Q: What does ML-r2SCAN+rVV10 give for Si–Al–Zr–O glass (18 at.% Si, 15.4 at.% Al, 2.5 at.% Zr and 64.1 at.% O) (remark: a learned potential made the glass)?
A: The ρ is 2.76 g/cm3.

Q: What does ML-r2SCAN+rVV10 give for Si–B–Ta–O–N glass (14.4 at.% Si, 13.7 at.% B, 9.9 at.% Ta, 37.8 at.% O and 24.2 at.% N) (remark: a learned potential made the glass)?
A: The ρ is 4.42 g/cm3.

Task: estimate the ML-r2SCAN+rVV10 result for amorphous Ta74Co26 oxide (remark: a learned potential made the glass).
Answer: ρ 7.31 g/cm3

Task: estimate the ML-r2SCAN+rVV10 result for In–Si–W–O glass (16.4 at.% In, 12.3 at.% Si, 5.5 at.% W and 65.8 at.% O) (remark: a learned potential made the glass).
Answer: ρ 5.22 g/cm3

Task: estimate the ML-r2SCAN+rVV10 result for Te–Zr–Hf–O glass (13.3 at.% Te, 12 at.% Zr, 8 at.% Hf and 66.7 at.% O) (remark: a learned potential made the glass).
Answer: ρ 6.16 g/cm3

Task: estimate the ML-r2SCAN+rVV10 result for Bi–Zn–O glass (25.7 at.% Bi, 17.9 at.% Zn and 56.4 at.% O) (remark: a learned potential made the glass).
Answer: ρ 7.66 g/cm3

Task: estimate the ML-r2SCAN+rVV10 result for amorphous Ta67Ni18Ti15 oxide (remark: a learned potential made the glass).
Answer: ρ 7.03 g/cm3

Q: What does ML-r2SCAN+rVV10 give for GaTeS glass (atomic ratio Ga:Te:S = 43:41:16) (remark: a learned potential made the glass)?
A: The ρ is 4.96 g/cm3.

Task: estimate the ML-r2SCAN+rVV10 result for amorphous Si86P14 oxynitride with 50% N (remark: a learned potential made the glass).
Answer: ρ 2.74 g/cm3

Task: estimate the ML-r2SCAN+rVV10 result for amorphous Si72Ba18Al10 oxynitride with 35% N (remark: a learned potential made the glass).
Answer: ρ 3.34 g/cm3

Task: estimate the ML-r2SCAN+rVV10 result for amorphous B77As13Al10 oxide (remark: a learned potential made the glass).
Answer: ρ 2.26 g/cm3

Task: estimate the ML-r2SCAN+rVV10 result for Si–B–La–O–N glass (24.8 at.% Si, 11.2 at.% B, 4 at.% La, 34.8 at.% O and 25.2 at.% N) (remark: a learned potential made the glass).
Answer: ρ 2.98 g/cm3

Task: estimate the ML-r2SCAN+rVV10 result for Si–Zr–O–N glass (31.8 at.% Si, 8.5 at.% Zr, 17.9 at.% O and 41.8 at.% N) (remark: a learned potential made the glass).
Answer: ρ 3.52 g/cm3

Task: estimate the ML-r2SCAN+rVV10 result for SiTeSe glass (atomic ratio Si:Te:Se = 29:13:58) (remark: a learned potential made the glass).
Answer: ρ 3.58 g/cm3

Q: What does ML-r2SCAN+rVV10 give for amorphous Ag15Te85 (remark: a learned potential made the glass)?
A: The ρ is 6.37 g/cm3.

Q: What does ML-r2SCAN+rVV10 give for amorphous Ge11Ag8Sb55Ga26 (remark: a learned potential made the glass)?
A: The ρ is 6.13 g/cm3.

Task: estimate the ML-r2SCAN+rVV10 result for Sn–B–O–N glass (36.4 at.% Sn, 2.3 at.% B, 31.3 at.% O and 30 at.% N) (remark: a learned potential made the glass).
Answer: ρ 6.20 g/cm3

Task: estimate the ML-r2SCAN+rVV10 result for amorphous N46Ge31Sc15Si8 oxide (remark: a learned potential made the glass).
Answer: ρ 3.50 g/cm3

Q: What does ML-r2SCAN+rVV10 give for SnSbTe glass (atomic ratio Sn:Sb:Te = 39:33:28) (remark: a learned potential made the glass)?
A: The ρ is 6.10 g/cm3.

Task: estimate the ML-r2SCAN result for non-crystalline TaNiNbSi (atomic ratio Ta:Ni:Nb:Si = 71:14:6:9) (remark: a learned potential made the glass).
Answer: ρ 14.42 g/cm3

Q: What does ML-r2SCAN+rVV10 give for GeTeSe glass (atomic ratio Ge:Te:Se = 14:10:76) (remark: a learned potential made the glass)?
A: The ρ is 4.39 g/cm3.

Task: estimate the ML-r2SCAN+rVV10 result for Pb–Te–O glass (23.5 at.% Pb, 17.7 at.% Te and 58.8 at.% O) (remark: a learned potential made the glass).
Answer: ρ 7.10 g/cm3

Q: What does ML-r2SCAN+rVV10 give for Hf–Al–Ti–O glass (24.7 at.% Hf, 9.1 at.% Al, 1 at.% Ti and 65.2 at.% O) (remark: a learned potential made the glass)?
A: The ρ is 8.08 g/cm3.

Q: What does ML-r2SCAN+rVV10 give for Zr–In–O–N glass (25.9 at.% Zr, 12.8 at.% In, 41.7 at.% O and 19.6 at.% N) (remark: a learned potential made the glass)?
A: The ρ is 5.93 g/cm3.

Q: What does ML-r2SCAN+rVV10 give for La–Zr–Ge–O glass (21.8 at.% La, 13.7 at.% Zr, 1.5 at.% Ge and 63 at.% O) (remark: a learned potential made the glass)?
A: The ρ is 5.91 g/cm3.

Task: estimate the ML-r2SCAN+rVV10 result for In–Sn–Mg–Ge–O glass (14.2 at.% In, 12.3 at.% Sn, 8.1 at.% Mg, 3.8 at.% Ge and 61.6 at.% O) (remark: a learned potential made the glass).
Answer: ρ 5.99 g/cm3

Task: estimate the ML-r2SCAN result for non-crystalline FeCoHf (atomic ratio Fe:Co:Hf = 42:36:22) (remark: a learned potential made the glass).
Answer: ρ 10.34 g/cm3

Task: estimate the ML-r2SCAN+rVV10 result for amorphous S61Te23Ge16 oxide (remark: a learned potential made the glass).
Answer: ρ 3.81 g/cm3

Task: estimate the ML-r2SCAN+rVV10 result for B–Bi–Si–Al–O glass (29.5 at.% B, 4.3 at.% Bi, 3.5 at.% Si, 2 at.% Al and 60.7 at.% O) (remark: a learned potential made the glass).
Answer: ρ 2.92 g/cm3

Q: What does ML-r2SCAN+rVV10 give for ZrSb glass (atomic ratio Zr:Sb = 46:54) (remark: a learned potential made the glass)?
A: The ρ is 6.61 g/cm3.

Task: estimate the ML-r2SCAN+rVV10 result for Al–Hf–Zr–Si–O glass (15.4 at.% Al, 11.5 at.% Hf, 5 at.% Zr, 3.9 at.% Si and 64.1 at.% O) (remark: a learned potential made the glass).
Answer: ρ 5.73 g/cm3

Task: estimate the ML-r2SCAN+rVV10 result for SiSeS glass (atomic ratio Si:Se:S = 37:23:40) (remark: a learned potential made the glass).
Answer: ρ 2.38 g/cm3